The room-temperature ML-estimated atomic volume for Pt₃UK₂S₆ is approximately 25 Å³/atom.
ML-estimated formation enthalpy (PbUO4 (I41/a)): -2.63 eV/atom